# Learned estimates of DFT results (not first-principles results)

ML-r2SCAN+rVV10 with HSE06 band edges gives the Ca4Al6O13(100) [I-43m]/K2Te(111) [Fm-3m] interface a VBM of Ca4Al6O13 relative to K2Te of -2.54 eV.
ML-r²SCAN predicts that Zr2Ta3AlFe10 (P4/mmm) has an enthalpy of formation of -0.06 eV/atom.